## KMo₂O₈Sc in P3̄m1, no. 164
ML-r2SCAN results
strongest infrared line: 780 cm-1

## AgAl₃Au₂Zr₃ in P6̄2m, no. 189
ML-r2SCAN results
reflectance (450 nm): 51.5 %

## RbNaPb2As2 in P3m1
ML-r2SCAN+rVV10 shifted to the HSE06 gap results
refractive index at 589 nm (across c): 4.47

## Ag₃Cd₂O₄ in P6₃/mmc, no. 194
ML-r2SCAN results
wavelength (dip in reflectance): 566 nm

## Na2CaThSe4 in P2/m, at 300 K
ML-r2SCAN+rVV10 results
median speed (heat carriers): 1.87 km/s

## MnHf(PO4)2 in R3
ML-r2SCAN+U results
Debye temperature: 463 K

## Al₄LaSi₃ in R3̄, no. 148
ML-r2SCAN results
hydrostatic bulk modulus: 74 GPa

## Pm-3m CoAl(110) on R-3m Bi3Se4(0001)
ML-r2SCAN+rVV10 results
contact potential: 0.27 eV

## LiLa2LuW2O11 in P-1
ML-r2SCAN shifted to the HSE06 gap results
refractive index at long wavelengths: 2.09

## CrO₂Sr in P4/mmm, no. 123
ML-r2SCAN+U shifted to the HSE06 gap results
onset of direct absorption at 1 per μm: 2.71 eV

## La5Se5Po2 in C2/m
ML-r2SCAN+rVV10 results
remark: probably metallic, and in good metals electrons carry most of the heat
minimum lattice thermal conductivity: 0.411 W/(m K)

## Ag₂Cu₃Pt₆ in Cmm2, no. 35
ML-r2SCAN results
mean interband ε2 from 800 to 2500 nm: 60.8